{"formula": "Pnma ZrPtGe(100) on P63/mmc Be(0001)", "xc": "ML-r2SCAN+rVV10", "shortest film–substrate distance [Å]": 2.33}
{"formula": "tetragonal Sc-Sr compound Sc2Sr", "sg": "#140", "xc": "ML-r²SCAN", "cohesive energy Ec including the spin-orbit interaction [eV per atom]": 3.02}
{"formula": "Ge3Ga2As", "sg": "Cmcm", "xc": "ML-r²SCAN", "ε″(633 nm)": 10.3}
{"formula": "hexagonal Tl8MgO6 (thallium magnesium oxide)", "sg": "#185", "case": "at 300 K", "xc": "ML-r2SCAN+U", "isochoric volumetric heat capacity [MJ/(m³ K)]": 1.80}
{"formula": "orthorhombic HgSbF7", "sg": "#62", "xc": "ML-HSE", "predicted band gap including spin-orbit coupling [eV]": 4.22}
{"formula": "W on O-terminated diamond(111)", "xc": "ML-r2SCAN with HSE06 band edges", "remark": "this method failed a lab check", "φBp [eV]": 1.99}
{"formula": "Hf6MgAs2", "sg": "Pmm2", "xc": "ML-r²SCAN", "imaginary part of the interband dielectric function at 3 eV": 13.4}
{"formula": "tetragonal Ca-Pd-Sn compound Ca5Pd2Sn", "sg": "#140", "xc": "ML-r²SCAN", "hyperbolic bandwidth [eV]": 0.000}